According to ML-r2SCAN+rVV10 with HSE06 band edges, Pb (001) on top of Sn-terminated CaSnO3 (010) (orthorhombic perovskite type) has an n-type Schottky barrier of 1.17 eV.
According to ML-RPBE, an orthorhombic Ag3Ge2(151) slab [Cmcm] has a γ_surf of 0.36 J/m².